compound	symmetry	system	functional	remark	(0/-1) CTL above the VBM [eV]
silver aluminum chromium selenide AgAlCr₄Se₈	F-43m	Cr vacancy defect	ML-DD-RSH-CAM	further charges may be stable	0.60
ZrSiO4	I41/amd	N on O's site	ML-PBE0	further charges may be stable	2.88
Mg₃CdIn₃H₃S₁₀	Cm	S-on-Cd antisite	ML-r2SCAN with HSE06 band edges	further charges may be stable	1.72
Ba₄Nb₂TeO₁₂	R3m	substitutional P on the Te site	ML-r2SCAN with HSE06 band edges	further charges may be stable	1.15
Al₄SiO₈	C2/m	Si self-interstitial	ML-DD-RSH-CAM	further charges may be stable	7.48
gallium aluminum antimonide GaAlSb₂	P-4m2	substitutional Ba on the Ga site	ML-r2SCAN+rVV10 with HSE06 band edges	further charges may be stable	0.11
In₂TeO₆	P321	substitutional Ho on the Te site	ML-r2SCAN with HSE06 band edges	further charges may be stable; 4f levels left out	1.09
WMoTe₂Se₂	P-6m2	substitutional N on the Te site	ML-HSE06 hybrid DFT	further charges may be stable	0.56
barium silver antimonide BaAgSb	P6₃/mmc	substitutional O on the Sb site	ML-HSE06 hybrid DFT	further charges may be stable	0.15
sodium gold fluoride NaAuF₄	P-42₁m	substitutional O on the F site	ML-HSE06 hybrid DFT	further charges may be stable	3.68
HgBeSe2	P41212	N on Se's site	ML-r2SCAN+rVV10 with HSE06 band edges	further charges may be stable	0.13
strontium calcium magnesium phosphide SrCaMgP₂	Cmc2₁	substitutional Fe on the Sr site	ML-HSE06 hybrid DFT	further charges may be stable	1.46
PH₇ClF₃	P1	F vacancy defect	ML-DD-RSH-CAM	further charges may be stable	6.66
BaZnAsF	P4/nmm	substitutional S on the F site	ML-r2SCAN with HSE06 band edges	further charges may be stable	0.14
CuGa₂AsTe₂	I-4m2	substitutional Mg on the Ga site	ML-HSE06 hybrid DFT	further charges may be stable	0.04
LaCuOS	P4/nmm	Cu vacancy	ML-DD-RSH-CAM	further charges may be stable	0.05